Machine-learning estimates, not calculations

formula  functional  remark  interfacial work of separation [J/m²]
La (111)–N-terminated TaN (0001) (tungsten carbide structure) interface  ML-r²SCAN+rVV10  this method has passed no lab check, and failed one on pairs that react  5.23
Pm-3m MgPd(100) on Fm-3m TiC(100)  ML-r²SCAN+rVV10  -  3.1
Ti (0001)/SrMg2As2 (0001) interface  ML-r²SCAN+rVV10  this method failed a lab check: work of separation  1.77
Ar (110)/Cu2ZnSnS4 (100) interface  ML-r²SCAN+rVV10  -  0.15
Ccce AuSn4(010) on R-3m Ti5Al2C3(0001)  ML-r²SCAN+rVV10  -  3.39
P63/mcm Sc5Ge3(10-10) on P-3m1 Ag2F(01-11)  ML-r²SCAN+rVV10  -  3.44
Ca2Ge (100)/Fe2O3 (0001) interface  ML-r²SCAN+rVV10  -  3.15
P-3m1 Ni2In3(01-11) on P63/mmc Zn(0001)  ML-r²SCAN+rVV10  -  1.73
TiAl (101)–Y2SiO5 (−111) (X2 oxyorthosilicate structure) interface  ML-r²SCAN+rVV10  this method failed a lab check: a work of adhesion's change between two substrates  1.47
Nb3Ge (111)/RbSmS2 (0001) interface  ML-r²SCAN+rVV10  this method failed a lab check: work of separation  0.4
MgF2 (100)/ZrS3 (001) interface  ML-r²SCAN+rVV10  -  0.18
Nb4O5 (100)/ZnSe (110) interface  ML-r²SCAN+rVV10  this method failed a lab check: work of separation  1.78